# Neural-network predictions (not first-principles results)

ML-r2SCAN+rVV10 predicts that the SnSe (100) [Pnma]/cubic ZnSe (111)A interface (remark: this method failed a lab check) has a work of separation of 0.49 J/m².
ML-r2SCAN+rVV10 predicts that the cubic NiAl (110)/tetragonal Ba$_{2}$PbO$_{4}$ (001) interface (remark: this method failed a lab check) has a work of separation of 1.61 J/m².
ML-r2SCAN+rVV10 predicts that the cubic Pt (110)/tetragonal Bi$_{2}$O$_{2}$Se (101) interface (remark: this method failed a lab check) has a work of separation of 1.72 J/m².
ML-r2SCAN+rVV10 gives the tetragonal TaP (001)/tetragonal LaOF (100) interface, lattice match 2 (remark: this method failed a lab check) a work of separation of 1.57 J/m².